Crystal & Space group & Case & Theory & Remark & Acceptor ionization energy (0/−) [eV] \\
\hline
monoclinic BaS2 & C2/c, #15 & N_S center & ML-HSE06 & further charges may be stable & 1.94 \\